Rough figures, taken from calculations and perturbed at random

Compound, Space group, Case, Theory, Remark, Result
hexagonal La2O3, P-3m1, N at a site normally held by O in the first coordination shell of Si occupying one La site, approximate HSE06, -, 0/-2 transition level relative to the CBM (downward) 0.61 eV
monoclinic Ga2O3, -, Zn on Ga's site next to a vacancy of Ga, approximate HSE06, Zn_Ga–v_Ga(-3) may not be converged; Zn_Ga–v_Ga(-4) may not be converged; Zn_Ga–v_Ga can rearrange into a lower defect, -3/-4 thermodynamic level below the CBM 1.44 eV
zircon-type HfSiO4, -, Si_Hf-Si_Hf complex, approximate HSE06, -, +2/+1 transition level relative to the CBM (downward) 6.66 eV
alpha-Al2O3, -, N at an O site paired with interstitial Cu, approximate HSE06, -, charge transition level (+2/+1) below the conduction band minimum 6.38 eV
C, Fd-3m, Sn_C-V_C complex, approximate HSE06, -, ε(0/-1) measured down from the conduction band edge 2.88 eV
InGaZnO4, P2/m, "nitrogen at an oxygen site, an ordered alloy", approximate HSE06, -, distance of the 0/-1 level below the conduction band 1.28 eV
rock-salt MgO, -, Al on Mg's site next to B on Mg's site, approximate HSE06, Al_Mg–B_Mg(-1) has rearranged away from the named sites; Al_Mg–B_Mg can rearrange into a lower defect, ε(+1/-1) measured down from the conduction band edge 0.65 eV
bixbyite Y2O3, -, nearest-neighbor pair of germanium replacing an yttrium atom and fluorine in place of one oxygen atom, approximate HSE06, -, transition level below conduction band (0/-1) 0.95 eV
polar orthorhombic HfO2, -, La on Hf's site next to Ta on Hf's site, approximate HSE06, -, +1/0 transition level relative to the CBM (downward) 5.76 eV
fluorite CaF2, -, O-on-F substitution and a single F interstitial side by side, approximate HSE06, O_F–F_i(+1) has rearranged away from the named sites, transition level below conduction band (+1/0) 8.14 eV